Estimates, from a fitted model

# ML-estimated lattice parameter c [ångströms]; ML-estimated formation enthalpy [eV/atom]; ML-estimated coefficient of thermal conductivity [W m⁻¹ K⁻¹]
P321 LiMnGa0.25Fe0.75F6: 8.33, -2.85, 2.45